Estimates, from a fitted model

For each compound: ML-estimated lattice thermal conductivity [W/mK]; ML-estimated Debye temperature [K]; ML-estimated thermal conductivity [W/(cm K)]
chalcopyrite MgGeAs₂: 10, 296, 0.08
La4EuGa24CoCu3: 2.5, 308, 0.25
GaFe₂Pt: 5.1, 283, 0.23
Tl(TeV)₃: 2.4, 179, 0.014
Mg4P3Rb: 2.8, 358, 0.034
FeBi₂Te: 1.3, 132, 0.030
Pr₀.₉Ni₃.₆Pt₀.₄Sb₁₂: 1.6, 260, 0.076
Ba₂Eu₃As₄: 1.0, 205, 0.012
Fe₀.₄₉Co₀.₅₁As₂: 12, 468, 0.070
YbMg₂Ni₂: 4.4, 265, 0.36
MnGeW: 6.4, 355, 0.09
LuFeP: 7.8, 339, 0.044
Sb₂SI: 0.73, 156, 0.009
DyFAl: 6.5, 355, 0.11
Ti2Sn4TeS7: 0.77, 235, 0.0075
NbIn₂O₄: 3.0, 298, 0.023
BaLa₂Te₄: 1.3, 175, 0.009
TeIrP: 21, 361, 0.15
Sr₃Zn₁₅Co₂: 2.3, 295, 0.22
Pb₀.₇₉Sn₀.₂₁S [Pnma, No. 62]: 0.65, 193, 0.0059
Nb₀.₈Co₀.₉₄Ni₀.₀₆Sb: 3.4, 361, 0.046
Ba₀.₉₂Rh₀.₁₆Fe₃.₈₄Sb₁₂.₀₄: 1.8, 290, 0.018
CuGe₂: 3.0, 321, 0.39
Mg₂ScBi₂: 3.6, 219, 0.031
Cr₁.₀₇Sb₀.₉₃S₃: 2.1, 291, 0.015
Cs₂Se: 0.8, 114, 0.0078
Ca₀.₂Sr₀.₈Zn₃P [I4₁md, No. 109]: 1.8, 328, 0.045
Ca₂.₇Y₁.₃Bi₃: 1.9, 204, 0.017
ScGeF: 6.0, 378, 0.12
RhGe0.7Sb2Te0.3: 3.3, 263, 0.034
IrFeAs₆: 8, 363, 0.071
Ta₀.₆Os₁.₄P: 8, 341, 0.12